Source of all values: a machine-learned model estimating the named method's output, not calculations or measurements. Some random noise has been added.

Based on ML-predicted HSE06, the overall cluster binding energy (all species neutral, positive when more stable than the fully separated parts) for a monovacancy with two As and two In substituted in its first shell in silicon is estimated at 6.51 eV.
What does ML-predicted r2SCAN+rVV10 give for the relaxed work of separation (cost per unit area of detaching the film, with the impurity on the more favourable face) of the Sb(0001)/Ta-ended Ta2N(0001) (ε-Fe2N structure) junction incorporating C impurities at 4.1e14 cm⁻² (remark: this method has passed no lab check, and failed one on pairs that react)? 1.69 J/m².
If ML-predicted HSE06 is used for one Si atom in place of a host Ge atom paired with an interstitial O atom at nearest-neighbour distance in germanium, the resulting binding energy (neutral pair relative to its separate neutral parts, positive if bound) is about 0.94 eV.
The ML-predicted r2SCAN value of the interface segregation energy (lowest-energy interface site minus semiconductor bulk site) for the Ga_Si substitutional defect at the interface of SiGe(110) with an overlayer of Ir (remark: an idealized interface) is about -1.09 eV.
